Properties predicted by machine learning for real and hypothetical materials (not first-principles results):

Compound & Symmetry & Functional & Result \\
\hline
C11H7N5 & P-421c & ML-HSE06 with spin-orbit coupling where it matters, averaged at 300 K, over all directions & mean hole mass in HSE06 7 mₑ \\
CaGeTe₂ & Pm, monoclinic & ML-DFT (r2SCAN) & hole mass 0.5 m_e \\
ZrCr₂GaRuO₁₀ & P2₁, monoclinic & ML-r2SCAN+U & hole mass 4 m_e \\
C₂₈H₂₈N₂O₄ & P1̄, triclinic & ML-r2SCAN+rVV10 & hole mass 9 m_e \\
Rb₄Gd₂Y₆As₂Se₁₁ & P1̄, triclinic & ML-r2SCAN+rVV10 & hole mass 0.7 m_e \\
N₇H₈Br₂ & P1̄, triclinic & ML-r2SCAN+rVV10 & hole mass 5 m_e \\
Mg₂NiTa₂O₈ & C2/c, monoclinic & ML-r2SCAN+U & hole mass 5 m_e \\
NH₄B₃H₈ & Cmcm, orthorhombic & ML-r2SCAN+rVV10 & hole mass 2.8 m_e \\